Estimates only: a machine-learned model predicted what each named method would give, and no value below is a calculation or measurement. Some random noise has been added.

[ML-predicted r2SCAN] The dopant segregation energy (positive if the dopant prefers the semiconductor interior to every interface site) for one Cl atom in an interstitial position at an interface site in the BaGe/Si(111) stack (remark: an idealized interface) is -6.2 eV.
The ML-predicted r2SCAN result for the dopant segregation energy (best interface site relative to the semiconductor interior, negative if the interface is preferred) of the Se_Si substitutional defect at the LaGe (relaxed from COD 7222537)/Si(110) interface (remark: an idealized interface) is -2.6 eV.
At the ML-predicted r2SCAN level, the work of separation (relaxed, with the impurity staying on whichever surface gives the lower energy) for the Hf(0001)/polar orthorhombic hafnia-type ZrO2(210) interface after the addition of an amount of O equivalent to 1/3 ML (remark: not checked against measurements) is 1.48 J/m2.
For a system consisting of an interstitial Cr atom directly beside one H atom in place of a host Ge atom in SiGe, ordered as zinc blende (the real alloy is random), the ML-predicted HSE06 defect binding energy (pair and separate parts all uncharged, positive means bound) is 2.6 eV.
The ML-predicted r2SCAN functional places the relaxed film-substrate work of separation for an interface holding 8.9 atoms of O per square nanometre between Ni(111) and rutile-type RuO2(110) (remark: not checked against measurements) at about 1.0 J/m2.
Our ML-predicted r2SCAN estimate of the solute segregation energy (energy with the dopant at its preferred interface site less that with it in the semiconductor) for interstitial B at the Mg (hcp)/Si(110) interface (remark: an idealized interface) is about -2.9 eV.
Result for a layer of W(110) on a substrate of matlockite-type LaOBr(001) with Si at an areal density of 12.8 nm^-2 sandwiched between them (remark: not checked against measurements), ML-predicted r2SCAN level, work of separation after relaxation: about 0.1 J/m².
This section concerns the Lu3Si5 (AlB2 type with ordered vacancies)/Si(111) heterointerface hosting an interstitial vanadium atom (remark: an idealized interface), whose dopant segregation energy in ML-predicted r2SCAN is about -1.1 eV.
The ML-predicted HSE06 number for the pairwise binding energy of the first-neighbour pair formed by an interstitial Ni atom and a single H atom replacing O in anatase TiO2 (remark: all defects neutral) is 1.9 eV.
Using ML-predicted r2SCAN, we find that the segregation energy (dopant energy at the best interface site minus that inside the semiconductor) for one C atom in an interstitial position at the CoSi/SiGe(110) interface (remark: an idealized interface) is about -2.3 eV.
The dopant segregation energy (best interface site relative to the semiconductor interior, negative if the interface is preferred) that ML-predicted r2SCAN assigns to the S_i defect at the interface of VGe2 on Si(001) (remark: an idealized interface) is -3.1 eV.
With ML-predicted HSE06, the attachment energy (one extra neutral interstitial joining a neutral cluster, positive if bound) for Ti at an interstitial site held at the dopant-decorated vacancy S2V in silicon is 2.1 eV.
In the ML-predicted r2SCAN description of one Al atom in place of a host Ge atom at the interface between ZrSi2 and Ge(111) (remark: an idealized interface), the energy of segregation (dopant at the optimal interface site minus dopant in the semiconductor) is -0.2 eV.
What does ML-predicted r2SCAN give for the interfacial work of separation (both surfaces relaxed, impurity retained by the one that binds it more strongly) of Tl(0001)/TaSi2(10-11) (C40 structure) with 4.1 Mn atoms per square nanometre between film and substrate (remark: not checked against measurements)? 1.2 J/m2.
The value we adopt for the ML-predicted HSE06 binding energy of a complex of the Sn-on-Al substitution and a single O vacancy at nearest-neighbour separation in Al2O3 (C2/m) (remark: all defects neutral) is about 2.17 eV.
The predicted interface segregation energy for NiGe (MnP type) on Si(110) with substitutional Te on the Si site at the interface (remark: an idealized interface), using ML-predicted r2SCAN, is -2.4 eV.
ML-predicted HSE06 predicts the binding energy (neutral pair relative to its separate neutral parts, positive if bound) for the Pt_i defect adjacent to Pt at a site normally held by Ge in SiGe (F-43m) to be 1.4 eV.
